Machine-learning estimates, not calculations

Task: estimate the estimated r²SCAN+rVV10 result for the Zr(10-11) (P6_3/mmc)/WC(11-20) (P-6m2) interface.
Answer: interfacial work of separation 4.79 J/m2

Q: What does estimated r²SCAN+rVV10 give for the Rh(100) (Fm-3m)/ScSe(100) (Fm-3m) interface?
A: The interfacial work of separation is 2.95 J/m2.

Task: estimate the estimated r²SCAN+rVV10 result for the Rb2Se3(010) (Cmc2_1)/SrMoO4(001) (I4_1/a) interface.
Answer: interfacial work of separation 0.46 J/m2

Q: What does estimated r²SCAN+rVV10 give for the PtGe(011) (Pnma)/TaO2(110) (P4_2/mnm) interface?
A: The interfacial work of separation is 1.14 J/m2.